Estimates, from a fitted model

ML-estimated formation energy [eV atom⁻¹]:
Be2Ge is -0.09
CuTi$_{2}$O$_{2}$(VO$_{4}$)$_{2}$ is -2.5
LiLaF4 is -4.1
ScCr is -0.01
B3BaBr2Cl12K3 is -1.7
InGe$_{7}$ is 0.03
Er$_{2}$ZrGa$_{6}$Pt is -0.76
Pm$\bar{3}$m Mn$_{4}$Ru is -0.09
technetium tetraiodide is -0.24
manganese tetrachloride is -1.0
Ni$_{2}$Os$_{3}$Se$_{8}$ is -0.34
Ce$_{3}$Si$_{2}$ClO$_{8}$ is -3.6
Au$_{4}$F$_{17}$Ni$_{2}$Rb is -1.6
Cu2Ni is -0.01
Lu5Al6Ni3Ag is -0.56
Ca$_{3}$Ge$_{2}$B$_{12}$O$_{25}$ is -2.7
Cs$_{3}$ZnF$_{5}$ is -2.9
Nb0.73Ti0.27N is -1.4
Rb$_{5}$NBr$_{2}$ is -1.0
Pd0.25Pt0.75As2 is -0.56
YbI2 is -1.7
Co2CuSn is -0.01
NaH$_{2}$IO is -1.2
NaHoCl4 is -2.4